HgS (P3221)
functional: ML-r²SCAN
r2SCAN electronic dielectric constant: 7.41

LaInWO6 (P-31c, trigonal)
functional: ML-HSE
ε_∞: 4.21